Au (111)/NaF (001) (rock salt structure) stack by ML-r2SCAN+rVV10 with HSE06 band edges -> n-type SBH 5.0 eV
Ir (111)/Sr2TiO4 (001) (K2NiF4 structure) stack by ML-r2SCAN+rVV10 with HSE06 band edges -> n-type SBH 1.3 eV
Ti(0001) on ScN(001) (rock salt structure) by ML-r2SCAN+rVV10 with HSE06 band edges -> n-type SBH -0.5 eV
Pt (001)/YAlO3 (001) (orthorhombic perovskite structure) stack by ML-r2SCAN+rVV10 with HSE06 band edges -> n-type SBH 4.2 eV
Pd (001)/LiF (110) (rock salt structure) stack by ML-r2SCAN+rVV10 with HSE06 band edges -> n-type SBH 6.4 eV
CuPd (110)/BeAl2O4 (101) (olivine structure) stack by ML-r2SCAN+rVV10 with HSE06 band edges -> n-type SBH 5.0 eV
Al3Sc (111)/KTaO3 (110) (cubic perovskite structure) stack by ML-r2SCAN+rVV10 with HSE06 band edges -> n-type SBH -0.5 eV
Ta (110)/GaN (11−20) (wurtzite structure) stack by ML-r2SCAN+rVV10 with HSE06 band edges -> n-type SBH 0.9 eV
Sc (0001)/Hf-terminated SrHfO3 (101) (orthorhombic perovskite structure) stack by ML-r2SCAN+rVV10 with HSE06 band edges -> n-type SBH 1.2 eV
Ru(0001) on Li2CO3(001) (zabuyelite structure) by ML-r2SCAN+rVV10 with HSE06 band edges -> n-type SBH 4.1 eV
Pt (111)/Cu2O (111) (cuprite structure) stack by ML-r2SCAN+rVV10 with HSE06 band edges -> n-type SBH 1.2 eV
Pb (111)/Li2O (110) (antifluorite structure) stack by ML-r2SCAN+rVV10 with HSE06 band edges -> n-type SBH 3.7 eV
Ru (0001)/MgAl2O4 (001) (spinel structure) stack by ML-r2SCAN+rVV10 with HSE06 band edges -> n-type SBH 3.3 eV
Co(0001) on TiO2(101) (anatase structure) by ML-r2SCAN+rVV10 with HSE06 band edges -> n-type SBH 0.2 eV
Ba (110)/NaTaO3 (010) (orthorhombic perovskite structure) stack by ML-r2SCAN+rVV10 with HSE06 band edges -> n-type SBH -0.1 eV
CuZn (110)/ZrO2 (101) (tetragonal zirconia structure) stack by ML-r2SCAN+rVV10 with HSE06 band edges -> n-type SBH 1.6 eV
Pb (111)/CdF2 (110) (fluorite structure) stack by ML-r2SCAN+rVV10 with HSE06 band edges -> n-type SBH 0.5 eV
Sn(100) on PbWO4(001) (scheelite structure) by ML-r2SCAN+rVV10 with HSE06 band edges -> n-type SBH 1.1 eV
CuAu (101)/YAlO3 (001) (orthorhombic perovskite structure) stack by ML-r2SCAN+rVV10 with HSE06 band edges -> n-type SBH 3.8 eV
Ga (010)/ScPO4 (100) (zircon structure) stack by ML-r2SCAN+rVV10 with HSE06 band edges -> n-type SBH 2.0 eV
Bi (0001)/ZnO (11−20) (wurtzite structure) stack by ML-r2SCAN+rVV10 with HSE06 band edges -> n-type SBH 0.3 eV
Sr (111)/SiO2 (001) (α-cristobalite structure) stack by ML-r2SCAN+rVV10 with HSE06 band edges -> n-type SBH 2.2 eV
NiAl(110) on YPO4(100) (zircon structure) by ML-r2SCAN+rVV10 with HSE06 band edges -> n-type SBH 3.4 eV
Ti (0001)/Na2O (111) (antifluorite structure) stack by ML-r2SCAN+rVV10 with HSE06 band edges -> n-type SBH 2.1 eV